Approximate values from a learned model (not first-principles results):

[ML-GGA-PBEsol] C₃Mg₂Ti₅ [R3̄m, no. 166], (0001) surface: surface energy σ = 1.42 J/m^2